Task: estimate the ML-r2SCAN meta-GGA result for the (001) facet of CaHfSb (P4/nmm, No. 129).
Answer: workfunction 2.22 eV